crystal	space group	method	remark	highest optical phonon frequency at Γ [cm⁻¹]
RbSn2Ti3NbO13	P-1, No. 2	ML-r2SCANh	without LO-TO splitting	869
Cs3Sr2UTe6	C2/m, No. 12	ML-r2SCAN	without LO-TO splitting	153
Mg3Cd4Hg8S15	P1	ML-r2SCAN	without LO-TO splitting	357
Hf6Ti7Si2N20	Cm, No. 8	ML-r2SCAN	without LO-TO splitting	865
CuNi2AgSb2Pd2	I-4m2, No. 119	ML-r2SCAN	without LO-TO splitting	209
Ba2CuO3F	P4/nmm, No. 129	ML-r2SCAN+U	without LO-TO splitting	560
TiGeTe4	Cmc2_1, No. 36	ML-r2SCAN	without LO-TO splitting	274
Rb4Na2BiSb	P-6m2	ML-r2SCAN+rVV10	without LO-TO splitting	159